Values estimated by a neural network for known or invented materials (not calculations).

Compound & Space group & Method & Young's modulus [GPa] \\
\hline
CaZnAlSiP & P3m1 & ML-DFT (r2SCAN) & 107 \\
CaLa(InO₃)₂ & R3̄ & ML-DFT (r2SCAN) & 111 \\